| Compound | Space group | Method | Estimated band gap Eg [eV] |
|---|---|---|---|
| Na4Nb6Br9O9 | C2/m | ML-HSE06 with spin-orbit coupling | 0.76 |
| Cu3Ag3Ta2Se8 | C222 | ML-HSE | 2.29 |